# Learned estimates of DFT results for real and hypothetical materials (not simulated directly)

According to ML-r²SCAN, a neutral vacancy on the Se sublattice (V_Se) in Mn3Se2S4 (space group P2_1/c) (Se-rich) has a defect formation energy of 1.07 eV. According to ML-GGA-PBEsol, a neutral vacancy on the In sublattice (V_In) in InGa3Zn2 (space group P6/mmm) (In-rich) has a defect formation energy of 0.34 eV.